Estimated by a model fitted to DFT

When Cr(100) [Im-3m] on a SrTiN₂(001) [P4/nmm] substrate is calculated with ML-predicted r2SCAN+rVV10 (remark: this method failed a lab check: work of separation), the work of separation is 1.12 J/m².